# Neural-network predictions for possibly hypothetical materials

compound, space group, theory, transverse acoustic velocity [km s⁻¹]
TiNiPtZn, "I-4m2, No. 119", ML-DFT-r2SCAN, 2.5
La4Rh3Al16, "P4/mmm, No. 123", ML-DFT-r2SCAN, 3.7
BaMg3Mn, "P2_1/m, No. 11", ML-DFT-r2SCAN, 2.1
Mg4Sn2Bi, P21/m, ML-DFT-r2SCAN, 1.6
SnAg2MnS4, "I-42m, No. 121", ML-DFT-r2SCAN, 1.8
MgScInS4, "Imma, No. 74", ML-DFT-r2SCAN, 3.0
N6H8Li2O4, "P2_1/c, No. 14", ML-r2SCAN+rVV10, 2.8
ScTi6Ge6, "Amm2, No. 38", ML-DFT-r2SCAN, 3.8
PdSnS3, "C2/m, No. 12", ML-r2SCAN+rVV10, 1.7
Sc4Si5Ga, P4/mmm, ML-DFT-r2SCAN, 4.2
ordered Sr3.5Ca0.5RuO6, "R32, No. 155", ML-DFT-r2SCAN, 3.3
CaFeCu2Pt6, R-3, ML-r2SCAN+rVV10, 2.0
Ti3CoPt2, P4/mmm, ML-DFT-r2SCAN, 2.4
NbTeS4, "P-1, No. 2", ML-r2SCAN+rVV10, 1.8
Ru3VMo8, "Immm, No. 71", ML-DFT-r2SCAN, 3.4
La2UMoCl2O8, "P1, No. 1", ML-DFT-r2SCAN, 2.4
elpasolite Cs2KBiF6, -, ML-DFT-r2SCAN, 1.7
Ga7Ta3O15, I-42m, ML-DFT-r2SCAN, 3.1
Mg6Al2As3PH4O20, P1, ML-r2SCAN+U, 3.7
ZnNi7B16O32, "C2, No. 5", ML-r2SCAN+U, 5.2
Mg24CoPd3Pt, "I4/mmm, No. 139", ML-DFT-r2SCAN, 3.0
Bi2FePd3N8, "P-1, No. 2", ML-r2SCAN+U, 2.4
Li2CuSiS4, "I-4, No. 82", ML-DFT-r2SCAN, 2.6
Rb6Nb3V3Ag12Se8S16, "R3m, No. 160", ML-r2SCAN+rVV10, 1.4